Surrogate-model predictions

According to ML-estimated HSE06, the first-neighbour pair formed by the N interstitial and Ca on the Hf sublattice in monoclinic HfO2 in P21/c has a complex binding energy, Ca_Hf(-2) + N_i(+3) → Ca_Hf–N_i(+1) of 2.37 eV.
At the estimated HSE06 level, Sr on Cu's site next to interstitial Cl in cuprite Cu2O shows a E_B (neutral) of 2.17 eV.
At the estimated HSE06 level, Sn at a site normally held by In directly beside Re at a site normally held by In in CuAu-I ordered InGaAs2 in P-4m2 (an ordered alloy) shows a binding energy with pair and constituents neutral of 0 eV.
At the surrogate HSE06 level, interstitial W diffusion in YF3 in Pnma (orthorhombic, charge +3) shows a migration energy of 2.1 eV.
At the surrogate HSE06 level, Ca substituting for Zr paired with Se in place of one O atom in monoclinic ZrO2 in P21/c shows a charge-conserving binding energy for Ca_Zr(0) + Se_O(+2) → Ca_Zr–Se_O(+2) of 2.02 eV.
At the estimated HSE06 level, a Na_Al substitution next to a S_O substitution in α-Al2O3 (remark: shallow levels aren't counted) shows a -1/-2 level, VBM-referenced of 2.97 eV.
At the estimated HSE level, vanadium substituting for Si adjacent to Ga substituting for Si in 4H-carborundum shows an association energy ((Ga_Si–vanadium_Si)^{-} from Ga_Si^{-} + vanadium_Si^{0}, positive if bound) of 0.13 eV.
At the surrogate HSE06 level, the O_N-Co_i pair in hexagonal BN (remark: shallow levels aren't counted) shows a +1/0 level, VBM-referenced of 3.41 eV.
At the ML-predicted HSE06 level, the Na interstitial as a nearest neighbour of the Li interstitial in silicon shows a binding energy (positive if they attract) (Fermi level at mid-gap) of -0.33 eV.
At the ML-HSE06 level, a C_As substitution paired with a Cr interstitial in zinc-blende GaAs in F-43m shows a complex binding energy for total charge +1 of 0.83 eV.
According to ML-predicted HSE06, Na on Zr's site next to a vacancy of O in Hf0.5Zr0.5O2 in hafnia's polar orthorhombic form, with Hf and Zr in alternate (001) planes has a stabilization energy of the pair in Na_Zr(-3) + v_O(+2) → Na_Zr–v_O(-1) of 2.09 eV.
At the ML-predicted r2SCAN level, Ni(i) in the +1 charge state in GaP (zinc-blende) shows a long-range migration barrier of 0.38 eV.
According to ML-HSE06, one Hf atom in place of a host Ga atom adjacent to a single Re atom replacing Ga in beta-Ga2O3 in C2/m has a binding energy (positive if they attract) (between neutral defects) of 0.14 eV.
At the ML-estimated HSE06 level, In on Be's site next to a vacancy of O in wurtzite BeO shows a binding energy for In_Be(-1) + v_O(0) → In_Be–v_O(-1) of 4.05 eV.
At the ML-HSE06 level, Si substituting for O beside F substituting for O in c-In2O3 (remark: shallow levels aren't counted) shows a +3/+1 level, VBM-referenced of 1.83 eV.
At the surrogate HSE06 level, Re(i) in the +3 charge state in rutile SnO2 shows a diffusion barrier of 1.79 eV.
According to surrogate HSE06, a complex of Sr on the Ti site and a Co interstitial in rutile TiO2 has an energy released by the reaction Sr_Ti(-2) + Co_i(0) → Sr_Ti–Co_i(-2) of 0.23 eV.
At the ML-estimated r2SCAN level, Se_O with a neighbouring V_O [0] in HfSiO4 in I41/amd (zircon-type) shows a kinetic barrier to long-range diffusion of 4.23 eV.
At the ML-predicted HSE06 level, W occupying one Ga site as a nearest neighbour of the H_i defect in crystalline InGaZnO4, with Ga and Zn ordered in rows shows a complex binding energy with E_F at the valence band's top of -0.78 eV.
At the surrogate HSE06 level, interstitial Co beside Li in place of one Zn atom in wurtzite ZnO shows a neutral-state association energy of 3.31 eV.
At the estimated HSE06 level, Li on Ga's site next to interstitial Ni in wurtzite GaN shows a binding energy (positive if they attract) (Li_Ga(-1) + Ni_i(+1) → Li_Ga–Ni_i(0)) of 2.98 eV.
According to surrogate HSE06, vacancy-mediated Ga diffusion in Ge in Fd-3m (diamond-cubic, on Ge's site, paired with a vacancy of Ge, charge +1) has a migration barrier of 1.3 eV.
At the surrogate HSE06 level, the Na_i defect immediately neighbouring the Be_i defect in alpha-quartz SiO2 shows a binding energy, neutral complex from neutral partners of 0.63 eV.
At the surrogate HSE06 level, a complex of B on the Ce site and the Ce vacancy in fluorite CeO2 shows a complex binding energy for total charge +1 of 1.06 eV.
According to ML-predicted HSE06, the first-neighbour pair formed by the Nb_In substitutional defect and the P vacancy in zinc-blende InP in F-43m (remark: shallow levels aren't counted) has a (+3/+2) level measured from the valence band maximum of 0.21 eV.
According to estimated HSE06, one Cl atom in an interstitial position with substitutional In on the Mo site as its nearest neighbour in molybdenite (MoS2) in P63/mmc (remark: shallow levels aren't counted) has a transition level below conduction band (0/-1) of 1.35 eV.
At the ML-estimated HSE06 level, a complex of Lu substituting for Ge and Nb on the Ge site in quartz-type GeO2 shows a binding energy (positive if they attract) (Fermi level at mid-gap) of 1.03 eV.
At the estimated HSE06 level, the Ta interstitial carrying total charge +2 in SnO in P4/nmm (tetragonal) shows a migration barrier of 1.01 eV.
According to ML-predicted HSE06, a complex of Ti in place of one Y atom and an O interstitial in bixbyite Y2O3 (remark: shallow levels aren't counted) has a transition level below conduction band (+2/+1) of 5.1 eV.
According to estimated HSE06, Zr at an Al site beside an As_N substitution in wurtzite AlN in P63mc has a binding energy (positive if they attract) (between neutral defects) of 0.41 eV.
According to ML-predicted HSE06, substitutional Mg on the Si site next to Cl on the O sublattice in orthorhombic Si2N2O has a E_B (neutral) of 5.77 eV.
At the ML-estimated HSE06 level, B at a W site beside B in place of one W atom in 2H-WSe2 shows a Fermi-level-dependent binding energy at mid-gap of -0.13 eV.